Approximate values: calculated results with some random noise added.

For the Zr-vacancy pair (ZrHf–VO) in baddeleyite-type hafnium oxide, approximate PBE0 gives the E_bind (Zr_Hf[0] + V_O[2+] → (Zr_Hf-V_O)[2+], energy released on pairing) as 0.03 eV.
This section concerns the Ga-Zn pair (GaIn–ZnIn) in bixbyite indium oxide, whose E_bind (Ga_In[0] + Zn_In[−] → (Ga_In-Zn_In)[−], energy released on pairing) in approximate PBE0 is 0.28 eV.
With the approximate r²SCAN functional, the E_bind (Y_Al[0] + V_O[2+] → (Y_Al-V_O)[2+], energy released on pairing) for the Y-vacancy pair (YAl–VO) in corundum (alumina) works out to about 0.92 eV.
Entry for the Sr-H pair (Sr_Hf–H_i) in m-hafnium oxide (remark: the host may rearrange around Sr_Hf–H_i(+1)): approximate HSE06 Ec − ε(−/+) = about 5.41 eV.
What does approximate HSE06 give for the Ec − ε(0/+) of the N-H pair (N_O–H_i) in sinoite (disilicon dinitride oxide)? about 6.2 eV.
With approximate r²SCAN, the 3D migration barrier for Ga-vacancy-assisted migration of Ga-site Zr in GaN (gallium nitride) (q = -2) is about 2.57 eV.
With approximate HSE06, the metastable ε(4−/3−) − Ev for Hf vacancy in HfO2 (Pca21) (remark: v_Hf(-4) may not be converged; v_Hf can rearrange into a lower defect) is 1.64 eV.
For Cl on S's site next to N on S's site in 2H-WS2 (P63/mmc), we find the approximate HSE06 E_bind (neutral defects, energy released on pairing) to be 1.4 eV.
For reference, the approximate r2SCAN (VASP, on a learned potential's structure, coarse mesh) average segregation energy per defect for a Σ13(134) grain boundary in Mo with O in hole 3 and C for its roomy atom and its tight atom taken out is about -1.36 eV.
[approximate HSE06] The 3D migration barrier for migration of the Zn interstitial in MgO (magnesium oxide) (q = 0) is about 1.2 eV.
If you need the upper limit of the migration energy within the (1 0 -1) plane for Ca migration by the interstitial mechanism in InGaZnO4 (P2/m, ordered crystalline, charge +2), approximate r²SCAN gives about 1.5 eV.
In this work, the CBO (In0.6875Ga0.3125Sb relative to In0.875Ga0.125Sb) for the InxGa1−xSb (x = 0.875)/InxGa1−xSb (x = 0.6875) heterojunction grown on InP0.0625Sb0.9375(001) (remark: a layer has next to no gap) at the approximate HSE06 with spin–orbit coupling level is about 0.09 eV.
